ML-r²SCAN gives DyRh₂B₂ in #99 a daylight transmission at 10 nm thickness of 28 %.
ML-r2SCAN+rVV10 predicts that P-4m2 AlInP2(100) [zincblende (110)] on R-3m Ba3Nb2O8(01-12) has a shortest nearest-neighbor distance across the interface of 1.8 angstrom.
ML-r²SCAN predicts that Rb3ScV2O8 in P-3m1 has a mean polar LO phonon energy of 49 meV.
ML-r2SCAN+rVV10 gives trigonal Al$_{6}$AsP$_{5}$ in #157 an E$_{coh}$ per atom of 4.3 eV per atom.